Estimates, from a fitted model

The ML-estimated Debye temperature Θ_D of K6Zn6Cd15As16 is usually quoted as 180 K. The ML-estimated bulk modulus of AlBiBr3Cl3 is usually quoted as 12.9 GPa. The ML-estimated formation enthalpy of Cu2In5Mg6Nb3O23 is usually quoted as -2.46 eV/atom. The ML-estimated volume per atom of NiSe6O13 is usually quoted as 14.1 Å^3.